Calculated results with some random noise added

We ran approximate hybrid DFT (HSE06) on interstitial H in beta-Si3N4 [P63/m] and found that its (+/−) charge transition level above the VBM is 3.08 eV.